Rough figures, taken from calculations and perturbed at random

formula & symmetry & system & functional & remark & reaction energy gain for Be_Ga(+1) + Ti_Ga(+1) → Be_Ga–Ti_Ga(+2) [eV] \\
\hline
beta-Ga2O3 & C2/m & Ti atom occupying a Ga site beside Be at a Ga site & approximate HSE06 & the host may rearrange around Be_Ga–Ti_Ga(+2) & -0.1 \\